Pa3Fe5Mo2O18 (space group P-421m), (110) surface by an ML model of the study of adsorption in HSE06 (starting from r2SCAN's structures) → adsorption energy of H2O by HSE06 -0.94 eV
Dy3Ag6In5(011) surface (space group Immm) by an ML model of the study of adsorption in HSE06 (starting from r2SCAN's structures) → adsorption energy of OH by HSE06 -1.59 eV
Mn2Al2InGa4Ni4 (space group I4mm), (100) surface by ML-RPBE → adsorption energy of O by RPBE -0.61 eV
Ho9Zn12PdAu2(0001) surface (space group P-6m2) by an ML model of the study of adsorption in HSE06+D4 (starting from r2SCAN+rVV10's structures) → adsorption energy of H by HSE06+D4 -0.90 eV